The following values are all machine-learning estimates of the named functional's results, rather than calculations or measurements. Some random noise has been added.

With ML-estimated r2SCAN+rVV10, the relaxed separation work for the Ag(111)/W5Si3-type Mo5Si3(101) interface after the addition of N at a dose of 1.2e15 cm^-2 (remark: this method has passed no lab check, and failed one on pairs that react) is 1.3 J/m².
In ML-estimated HSE06, the pairing energy (isolated neutral defects minus neutral pair, positive if bound) associated with Hf at an interstitial site and Te on a host lattice site on neighbouring sites in silicon is about 0.9 eV.
The ML-estimated HSE06 value of the pair binding energy for SiGe containing the Ca_Ge substitutional defect and Fe at a site normally held by Ge as nearest neighbours (remark: all defects neutral) is 1.1 eV.
ML-estimated HSE06 predicts the neutral-state binding energy for the Sc_i defect and Ru occupying one Ga site on neighbouring sites in GaN to be 1.41 eV.
In this work, the binding energy (neutral pair relative to its separate neutral parts, positive if bound) for La on the Mg sublattice directly beside La on the Mg sublattice in rock-salt MgO at the ML-estimated HSE06 level is 0.23 eV.
The binding energy obtained with ML-estimated HSE06 for the Pt-on-Ge substitution immediately neighbouring Ta at a site normally held by Ge in SiGe, ordered as zinc blende (the real alloy is random) (remark: all defects neutral) is 1.3 eV.
If ML-estimated HSE06 is used for a defect pair in HfZrO4 (Pc) with an interstitial Zn atom next to the Cu_i defect, the resulting pair binding energy (energy of the isolated neutral defects minus that of the neutral pair) is 0.34 eV.
This section concerns a complex of one vacancy and one Ge and three B on adjoining lattice sites in Si (Fd-3m) (remark: all defects neutral), whose cumulative binding energy in ML-estimated HSE06 is 2.51 eV.
Estimated pair binding energy (energy of the isolated neutral defects minus that of the neutral pair) for InGaAs2 (P-4m2) containing the H_As substitutional defect and substitutional Pd on the Ga site as nearest neighbours (ML-estimated HSE06): about 1.2 eV.
In this work, the segregation energy per atom (most stable interface position minus a position inside the semiconductor) for interstitial vanadium at the Pt/Ge(111) interface (remark: an idealized interface) at the ML-estimated r2SCAN level is -3.0 eV.
The ML-estimated r2SCAN interface segregation energy (referenced to the dopant inside the semiconductor, negative if the best interface site attracts it) for the Zr3Au/Ge(001) interface with the Ag_i defect (remark: an idealized interface) is -2.26 eV.
With the ML-estimated r2SCAN functional, the segregation energy (dopant energy at the best interface site minus that inside the semiconductor) for an interstitial Pd atom at the interface of ScB12 (relaxed from COD 1511397) on Si(001) (remark: an idealized interface) works out to -2.13 eV.
Note that the ML-estimated r2SCAN+rVV10 work of adhesion (energy per area to part the interface into relaxed surfaces, leaving the impurity where the energy is lower) for Ba(110) in contact with MgSiN2(100) (β-NaFeO2 structure) across an interface containing a sheet density of 7.3e14 F atoms per cm² (remark: this method failed its lab check) is about 1.5 J/m2.
The ML-estimated r2SCAN prediction for the dopant segregation energy (best interface site relative to the semiconductor interior, negative if the interface is preferred) of C occupying one Ge site in the interfacial region of PdGe (MnP type)/Ge(111) (remark: an idealized interface) is -0.5 eV.
System: an interstitial vanadium atom with Ca on the Zn sublattice as its nearest neighbour in zinc-blende ZnTe; functional: ML-estimated HSE06; association energy (energy released on pairing, with all species neutral): about 0.3 eV.
